Machine-learning estimates, not calculations

{"compound": "3C-SiC", "system": "Bi_C substitution next to a vacant C site", "method": "surrogate HSE06", "remark": "shallow levels aren't counted", "+1/0 thermodynamic level below the CBM [eV]": 0.46}
{"compound": "B4 ZnO", "system": "Cu_Zn-P_O pair", "method": "surrogate HSE06", "remark": "shallow levels aren't counted", "transition level below conduction band (+1/0) [eV]": 1.49}
{"compound": "zinc-blende SiGe", "system": "I substituting for Ge directly beside a single B atom replacing Ge, an ordered alloy", "method": "surrogate HSE06", "remark": "shallow levels aren't counted", "CBM-referenced depth of ε(+1/0) [eV]": 0.35}
{"compound": "α-quartz SiO2", "system": "B on Si's site next to Be on Si's site", "method": "estimated HSE06", "remark": "shallow levels aren't counted", "depth of the 0/-1 level below the CBM [eV]": 5.55}
{"compound": "β-Ga2O3", "system": "Al on Ga's site next to interstitial Ni", "method": "estimated HSE06", "remark": "shallow levels aren't counted", "+1/0 thermodynamic level below the CBM [eV]": 0.9}
{"compound": "monoclinic ZrO2", "space_group": "P21/c", "system": "N on O's site next to interstitial O", "method": "estimated HSE06", "remark": "shallow levels aren't counted", "depth of the +2/+1 level below the CBM [eV]": 3.09}
{"compound": "rhombohedral LaAlO3", "space_group": "R-3c", "system": "complex formed by manganese in an interstitial position and vanadium in an interstitial position", "method": "estimated HSE", "remark": "shallow levels aren't counted", "(3+/4+) CTL below the CBM [eV]": 3.02}
{"compound": "wurtzite GaN", "system": "O_i-O_i pair", "method": "surrogate HSE06", "remark": "shallow levels aren't counted", "depth of the 0/-2 level below the CBM [eV]": 0.72}
{"compound": "Ge", "system": "substitutional arsenic impurity adjacent to the vanadium interstitial", "method": "ML-HSE06", "remark": "shallow levels aren't counted", "transition level below conduction band (+1/0) [eV]": 0.21}
{"compound": "monoclinic HfO2", "space_group": "P21/c", "system": "nearest-neighbour configuration of substitutional B on the Hf site and the C-on-Hf substitution", "method": "surrogate HSE06", "remark": "shallow levels aren't counted", "ε(0/-1) measured down from the conduction band edge [eV]": 4.4}
{"compound": "zinc-blende GaAs", "space_group": "F-43m", "system": "substitutional Re on the Ga site and one Ni atom in an interstitial position on neighbouring sites", "method": "estimated HSE06", "remark": "shallow levels aren't counted", "transition level below conduction band (+1/0) [eV]": 0.76}
{"compound": "sapphire (Al2O3)", "system": "1NN complex of one Cr atom in an interstitial position with the C_i defect", "method": "surrogate HSE06", "remark": "shallow levels aren't counted", "distance of the 0/-1 level below the conduction band [eV]": 2.58}
{"compound": "hexagonal La2O3", "system": "complex of a single Co interstitial and the O vacancy at nearest-neighbour separation", "method": "ML-HSE06", "remark": "shallow levels aren't counted", "charge transition level (+1/0) below the conduction band minimum [eV]": 1.09}